Estimates, from a fitted model

Columns: ML-estimated band gap [eV]; ML-estimated incompressibility [GPa]; ML-estimated heat of formation [eV/atom]; ML-estimated Debye temperature [K]
Na0.99K0.01YbP2S6, 1.8 32.0 -1.04 231
BiCs4Ge3Se7, 1.6 17.4 -0.86 135
K3Bi6Cl0.97Br0.03O10, 2.9 30.8 -1.45 198
Nb10Se40I2.1Hg0.9, 1.0 23.4 -0.56 180
Zn0.3Cd0.7S, 2.7 64 -0.84 246
S4SnTe [C2/m], 1.5 30.2 -0.25 217
Tl2Sn2Cu0.4Pd0.6Br8, 1.8 16.1 -0.84 120
Ge0.26Ce0.74O2, 3.1 186 -3.32 433